Estimated by a model fitted to DFT

α-quartz SiO2, complex formed by interstitial Li and Ge replacing Si; ML-estimated HSE06 (remark: shallow levels aren't counted); (1-/1+) defect level above the top of the valence band: 5.45 eV
zinc-blende InP (space group F-43m), complex formed by interstitial Na and a P antisite on the In site; ML-predicted HSE06 (remark: shallow levels aren't counted); (1+/2+) defect level above the top of the valence band: 0.51 eV
HfZrO4 (hafnium zirconium oxide) (space group Pc), complex formed by interstitial Co and Ti replacing Zr, an ordered alloy; ML-estimated HSE06; pair binding energy ((Ti_Zr-Co_i)• from Ti_Zr× + Co_i•, energy released on pairing): 0.34 eV
rhombohedral AlLaO3, complex formed by interstitial vanadium and an Al vacancy; ML-predicted HSE06; pair binding energy ((V_Al-vanadium_i)′ from V_Al′′′ + vanadium_i••, energy released on pairing): 2.79 eV